# Estimates from a network trained on simulations for materials that may not exist

When K8Li7Co7O28 (R3, #146) is calculated with ML-r2SCAN+U (remark: without LO-TO splitting), the highest phonon wavenumber at q = 0 (without LO–TO splitting) is 904 cm⁻¹. When LiCuZnGeO4 (Pc, #7) is calculated with ML-r2SCAN (remark: without LO-TO splitting), the highest phonon wavenumber at q = 0 (without LO–TO splitting) is 759 cm⁻¹. When BaMg2SnSb (P3m1) is calculated with ML-r2SCAN+rVV10 (remark: without LO-TO splitting), the highest phonon wavenumber at q = 0 (without LO–TO splitting) is 230 cm⁻¹. When Y4Ru6O19 (I23, #197) is calculated with ML-r2SCAN (remark: without LO-TO splitting), the highest phonon wavenumber at q = 0 (without LO–TO splitting) is 718 cm⁻¹. We ran ML-r2SCAN+U on K3Co2F7 (C2, #5) (remark: without LO-TO splitting) and found that its highest phonon wavenumber at q = 0 (without LO–TO splitting) is 465 cm⁻¹. When CaSr(O2)2 (P-1, #2) is calculated with ML-r2SCAN (remark: without LO-TO splitting), the highest phonon wavenumber at q = 0 (without LO–TO splitting) is 930 cm⁻¹. We ran ML-r2SCAN on Tb14MoO24 (P1, #1) (remark: without LO-TO splitting) and found that its highest phonon wavenumber at q = 0 (without LO–TO splitting) is 709 cm⁻¹. When LaAlIn3N5 (P3121, #152) is calculated with ML-r2SCAN (remark: without LO-TO splitting), the highest phonon wavenumber at q = 0 (without LO–TO splitting) is 744 cm⁻¹. When CaNb3W16O48 (Cmmm, #65) is calculated with ML-r2SCAN+U (remark: without LO-TO splitting), the highest phonon wavenumber at q = 0 (without LO–TO splitting) is 890 cm⁻¹. We ran ML-r2SCAN on YbGa (Pm-3m) (remark: without LO-TO splitting) and found that its highest phonon wavenumber at q = 0 (without LO–TO splitting) is 136 cm⁻¹. When ScBi2O4Br (P4/mmm, #123) is calculated with ML-r2SCAN (remark: without LO-TO splitting), the highest phonon wavenumber at q = 0 (without LO–TO splitting) is 573 cm⁻¹. We ran ML-r2SCAN on Na8Mg3BeCu8S16 (C2/m) (remark: without LO-TO splitting) and found that its highest phonon wavenumber at q = 0 (without LO–TO splitting) is 475 cm⁻¹. When Cs4OCl2 (I4/mmm) is calculated with ML-r2SCAN+rVV10 (remark: without LO-TO splitting), the highest phonon wavenumber at q = 0 (without LO–TO splitting) is 248 cm⁻¹. We ran ML-r2SCAN on BaSc2O2 (I41/amd) (remark: without LO-TO splitting) and found that its highest phonon wavenumber at q = 0 (without LO–TO splitting) is 539 cm⁻¹. When Sr6Si5O15 (R32, #155) is calculated with ML-r2SCAN+U (remark: without LO-TO splitting), the highest phonon wavenumber at q = 0 (without LO–TO splitting) is 1058 cm⁻¹. When MnSc2Se2S2 (Imma, #74) is calculated with ML-r2SCAN+rVV10 (remark: without LO-TO splitting), the highest phonon wavenumber at q = 0 (without LO–TO splitting) is 331 cm⁻¹.